Machine-learning estimates, not calculations

1. BeO (space group P63mc), vacancy-mediated Ti diffusion, wurtzite, on Be's site, paired with a vacancy of Be, charge 0: ML-r2SCAN migration barrier 2.4 eV
2. zinc-blende GaSb, La(i), q = +1: estimated r2SCAN migration energy 1.26 eV
3. SiC (space group P63mc), N_int with charge -2, 4H: estimated r2SCAN energy barrier for diffusion (excluding formation) 2.2 eV
4. ZnTe (space group F-43m), Ru migration by the interstitial mechanism, zinc-blende, charge +4: surrogate r2SCAN migration energy 1.34 eV
5. TiO2, interstitially diffusing F carrying total charge +1, rutile: ML-predicted HSE06 energy barrier for diffusion (excluding formation) 1.95 eV
6. cubic BN, interstitial Cr atom carrying total charge +2: ML-predicted r2SCAN migration barrier 2.54 eV
7. C (space group Fd-3m), S migration by the interstitial mechanism, diamond-cubic, charge +2: ML-predicted r2SCAN migration energy 2.8 eV
8. tetragonal ZrO2, vacancy-assisted I on O sites (with V_O) [+3]: estimated HSE06 migration energy 2 eV
9. Cu2O, Pt_i, q = +2, cuprite: surrogate r2SCAN hopping barrier for long-range diffusion 1.03 eV
10. Sc2O3 (space group Ia-3), C_O-V_O pair in the -2 charge state, bixbyite: ML-HSE06 hopping barrier for long-range diffusion 3.03 eV
11. Ge, Mo(Ge) diffusing via V(Ge) carrying total charge +1, diamond-cubic: surrogate r2SCAN kinetic barrier to long-range diffusion 1.26 eV
12. HfO2 (space group P21/c), P_O with a neighbouring V_O [-1], monoclinic: estimated HSE06 migration barrier 3.22 eV
13. YOF (space group R-3m), substitutional Hf on the Y sublattice diffusing with a Y vacancy in the -2 charge state, rhombohedral: ML-r2SCAN migration barrier 3.32 eV
14. garnet Y3Al5O12, diffusing N interstitials, q = -3: ML-predicted r2SCAN migration barrier 1.46 eV
15. GaP, W in interstitial configuration [+4], zinc-blende: estimated r2SCAN migration barrier 1.9 eV
16. Au (space group Fm-3m), Ge migration by the vacancy mechanism, fcc, on Au's site, paired with a vacancy of Au: estimated r2SCAN migration barrier 0.54 eV